Estimates for ideal, clean interfaces

| Crystal | Method | Remark | Work of separation [J/m²] |
|---|---|---|---|
| P63/mmc NiSb(10-11) on I4/mmm Bi2O2Se(103) | ML-predicted r2SCAN+rVV10 | this method failed a lab check: work of separation | 1.28 |
| hexagonal CdS (10-10) on top of NaBr (100) | ML-predicted r2SCAN+rVV10 | - | 0.3 |
| Ti (0001) on top of Al4C3 (0001) | ML-predicted r2SCAN+rVV10 | this method failed a lab check: work of separation | 2.33 |
| In (101) on top of NdS (100) | ML-predicted r2SCAN+rVV10 | - | 1.01 |
| ZrS3 (001) on top of ThSiO4 (110) | ML-predicted r2SCAN+rVV10 | - | 0.27 |
| R-3m Sr2NBr(10-14) on P63/mmc BaAgP(0001) | ML-predicted r2SCAN+rVV10 | - | 0.51 |
| P-3m1 Co2AlSi2(01-11) on P-6m2 LiPd(10-10) | ML-predicted r2SCAN+rVV10 | - | 3.21 |
| FeRh (100) on top of Ta4N5 (001) | ML-predicted r2SCAN+rVV10 | - | 3.6 |
| AuZn (100) on top of NbRu (110) | ML-predicted r2SCAN+rVV10 | - | 3.53 |
| I-42m Ag2ZnSnS4(001) on P63/mmc MoS2(0001) | ML-predicted r2SCAN+rVV10 | - | 0.4 |
| PdGe (111) on top of YB2 (10-10) | ML-predicted r2SCAN+rVV10 | - | 3.07 |
| Cmce CoGe2(111) on Cmce Ga(100) | ML-predicted r2SCAN+rVV10 | - | 1.66 |